compound  space group  theory  tensile modulus [GPa]
N1 O1 Sn2 Sr6  Cmc21, No. 36  ML-r2SCAN+rVV10  63
Hf1 N4 Zr2  Pbcn, No. 60  ML-r2SCAN  286
MnGeSe3  R-3  ML-r2SCAN+rVV10  42
Cs3 Mo2 N6 Rb3  P-1, No. 2  ML-r2SCAN  32
Sr4Pt2GaCr  P-6m2  ML-r2SCAN+rVV10  27
Al3 B16 In10 O48 Y3  P-1, No. 2  ML-r2SCAN  208
Ag2 Ca1 Hf2 Pu1  P4/nmm, No. 129  ML-r2SCAN  80
ordered RhGa0.8Al0.2  P4/mmm, No. 123  ML-r2SCAN  216